Surrogate-model predictions for materials that may not exist:

When the interface of GaAs with In0.0625Ga0.9375As0.875P0.125 on GaAs(001) is calculated with ML-HSE06+SOC (remark: this method failed a lab check), the CBM of In0.0625Ga0.9375As0.875P0.125 relative to GaAs is 0.0 eV.

When Na2Rb3IO6 in C2/m is calculated with ML-DFT-r2SCAN, the effective mass of a hole (m*h) is 10 m0.

When β-Ga2O3(001) contacted by RhTe is calculated with ML-r2SCAN with HSE06 band edges (remark: this method failed a lab check), the n-type Schottky barrier is 1.0 eV.

We ran ML-RPBE on a Rh5TiSe8(100) slab in P2 and found that its RPBE-calculated hydrogen adsorption energy ΔE_H* is -0.1 eV.

We ran ML-r2SCAN with HSE06 band edges on ZnO(000-1) contacted by Er (remark: this method failed a lab check; 4f levels left out) and found that its n-type Schottky barrier is -0.1 eV.

When an IrTe(311) slab in Fm-3m is calculated with ML-DFT-r2SCAN, the work function Φ is 4.5 eV.

We ran ML-HSE06 on a learned potential's paths on diffusion of interstitial Na in NaNO3 in R-3c (ion charge: 1, path: the easiest) and found that its E_mig is 0.3 eV.

When an As2AlSi(110) slab in Fm-3m is calculated with ML-DFT-r2SCAN, the surface energy per unit area is 0.4 J/m^2.

When H and Mn on each other's sites in MnH4P2O6 in C2/c (charge: 0) is calculated with ML-DFT-r2SCAN, the defect formation energy E_form of a closely spaced antisite pair is 1.8 eV.

When CaSiSe3 in P2_1/c is calculated with ML-r2SCAN+rVV10, the modulus of rigidity is 16 GPa.

We ran ML-r2SCAN+rVV10 with HSE06 band edges on the cubic Laves phase LuIr2(111)/orthorhombic perovskite GdGaO3(100) interface (remark: this method failed a lab check; 4f levels left out) and found that its n-type Schottky barrier is 2.0 eV.

We ran ML-r2SCAN+rVV10 on SrZn15S16 in P2_1 and found that its estimated band gap Eg is 2.6 eV.